Surrogate-model predictions

Q: What does ML-predicted r2SCAN+rVV10 give for a bcc niobium(100)/hexagonal molybdenum disulfide (0001) stack (remark: this method failed a lab check: work of separation)?
A: The work of separation (WoS) is 2.1 J m-2.

Task: estimate the ML-predicted r2SCAN+rVV10 result for a tetragonal pentavanadium trisilicide (101)/tetragonal ditungsten boride (211) stack.
Answer: work of separation (WoS) 5 J m-2

Q: What does ML-predicted r2SCAN+rVV10 give for P63/mmc MgMoN2(0001) on Cmc21 Ge2ON2(100)?
A: The work of separation (WoS) is 3.2 J m-2.

Q: What does ML-predicted r2SCAN+rVV10 give for a tetragonal Mn2Au(110)/cubic YPt3(110) stack?
A: The work of separation (WoS) is 3.7 J m-2.

Task: estimate the ML-predicted r2SCAN+rVV10 result for Pm-3m NiAl(111) on P4/mmm TiAl(001).
Answer: work of separation (WoS) 4.4 J m-2

Task: estimate the ML-predicted r2SCAN+rVV10 result for I-42m V3S(110) on Fd-3m LiGa(100).
Answer: work of separation (WoS) 2.2 J m-2

Q: What does ML-predicted r2SCAN+rVV10 give for Fm-3m TaC(100) on P42/m PdS(001) (remark: this method failed a lab check: work of separation)?
A: The work of separation (WoS) is 1.8 J m-2.

Q: What does ML-predicted r2SCAN+rVV10 give for a rutile ruthenium dioxide (110)/cubic TiW(100) [bcc (100)] stack?
A: The work of separation (WoS) is 6.3 J m-2.

Task: estimate the ML-predicted r2SCAN+rVV10 result for a CsCl-type NdZn(100)/fcc lead(100) stack.
Answer: work of separation (WoS) 2 J m-2

Task: estimate the ML-predicted r2SCAN+rVV10 result for a perovskite calcium stannate (100)/hexagonal gallium nitride (11-20) stack.
Answer: work of separation (WoS) 1.7 J m-2

Q: What does ML-predicted r2SCAN+rVV10 give for a bcc molybdenum(100)/cubic Nb3Pt(100) stack?
A: The work of separation (WoS) is 4.9 J m-2.

Task: estimate the ML-predicted r2SCAN+rVV10 result for a lead(001) coating on anti-anatase-type dimolybdenum nitride (100) (remark: this method has passed no lab check, and failed one on pairs that react).
Answer: interfacial cleavage energy 1.7 J m-2

Task: estimate the ML-predicted r2SCAN+rVV10 result for a C15 MgCu2(100)/hexagonal Ti2InN(0001) stack.
Answer: work of separation (WoS) 3.4 J m-2

Task: estimate the ML-predicted r2SCAN+rVV10 result for a cubic Ni3Ge(111)/half-Heusler YNiSb(110) stack (remark: this method failed a lab check: work of separation).
Answer: work of separation (WoS) 2.7 J m-2

Q: What does ML-predicted r2SCAN+rVV10 give for Im-3m K(111) on P63/mmc Sm(0001)?
A: The work of separation (WoS) is 0.6 J m-2.

Q: What does ML-predicted r2SCAN+rVV10 give for an antifluorite sodium telluride (111)/rhombohedral boron subarsenide (0001) stack?
A: The work of separation (WoS) is 0.7 J m-2.

Q: What does ML-predicted r2SCAN+rVV10 give for F-43m ZnTe(100) on Fm-3m LiF(100)?
A: The work of separation (WoS) is 0.3 J m-2.

Task: estimate the ML-predicted r2SCAN+rVV10 result for Im-3m Fe(100) on Aem2 Bi2TeO5(100) (remark: this method failed a lab check: work of separation).
Answer: work of separation (WoS) 1.5 J m-2

Q: What does ML-predicted r2SCAN+rVV10 give for an orthorhombic germanium selenide (001)/cubic rubidium fluoride (100) stack?
A: The work of separation (WoS) is 0.2 J m-2.

Q: What does ML-predicted r2SCAN+rVV10 give for an orthorhombic Pt3Ge2(100)/trigonal hafnium ditelluride (0001) stack?
A: The work of separation (WoS) is 1.1 J m-2.

Q: What does ML-predicted r2SCAN+rVV10 give for a fcc copper(100)/tetragonal neodymium oxybromide (001) stack (remark: this method failed a lab check: work of separation)?
A: The work of separation (WoS) is 0.4 J m-2.

Task: estimate the ML-predicted r2SCAN+rVV10 result for a cubic LaRu2(100)/cubic YIr2(100) stack.
Answer: work of separation (WoS) 4.4 J m-2

Task: estimate the ML-predicted r2SCAN+rVV10 result for a titanium(0001) coating on Ta-terminated 211 MAX-type Ta2AlC(0001) (remark: this method has passed no lab check, and failed one on pairs that react).
Answer: interfacial cleavage energy 5 J m-2

Task: estimate the ML-predicted r2SCAN+rVV10 result for Fm-3m Pd(100) on P6/mmm YbSi2(11-21).
Answer: work of separation (WoS) 4.3 J m-2